* amorphous Hf64Si24La12 oxide: ML-r²SCAN (remark: a learned potential made the glass) total dielectric constant (electronic + ionic) 15.2
* LiWP2O7 [C2, #5]: ML-r2SCAN+U conduction-band effective mass 0.64 m_e
* TiSi2 (010) [Cmcm] on a cubic MgSe2 (110) substrate: ML-r2SCAN+rVV10 (remark: this method failed a lab check) work per unit area to separate the interface into two free surfaces 1.94 J/m^2
* AlCr12Rh7O48 [R3, #146]: ML-r2SCAN+U estimated energy gap 1.09 eV
* film of W2B on 3C-SiC (100): ML-r2SCAN with HSE06 band edges (remark: this method failed a lab check) Schottky barrier to the conduction band 0.51 eV
* PdTe2/monolayer BiOI: ML-r2SCAN+rVV10 with HSE06 band edges (remark: this method failed a lab check) Schottky barrier to the conduction band -0.06 eV
* LiPd2Ge [Pm, #6]: ML-r²SCAN estimated energy gap 0.00 eV
* Pm-3m LiTl(110) on Cmc21 Bi2GeO5(110): ML-r2SCAN+rVV10 (remark: this method failed a lab check) work per unit area to separate the interface into two free surfaces 1.47 J/m^2
* InTl2UBr6 [R3, #146]: ML-r2SCAN+U conduction-band effective mass 2.29 m_e
* Ca5GdF12 [R32, #155]: ML-HSE high-frequency dielectric constant 2.38
* Mg8Bi16Zn7CrCl32 [C2, #5]: ML-HSE estimated energy gap 1.19 eV
* Sr2Zn3Fe7Ni [C2/m, #12], Ni_Zn + Zn_Ni antisite pair, charge: 0: ML-r²SCAN close anti-site pair energy 0.02 eV